Cu6SnTa6SiO22 (R-3) / ML-r²SCAN+U and HSE06 / ε_inf: 5.1
SrIrO3 (strontium iridium oxide) (I4/mcm), Ir–Sr exchange defect, charge: 0 / ML-r2SCAN / swap energy ΔE_swap for two nearby atoms: 4.5 eV
InO(OH) homobilayer / ML-r²SCAN+rVV10 (remark: this method failed a lab check) / ideal work of separation: 0.69 J/m2
Ba-Pd-In compound BaPdIn (Pnma) / ML-r2SCAN / modulus of rigidity (G): 17 GPa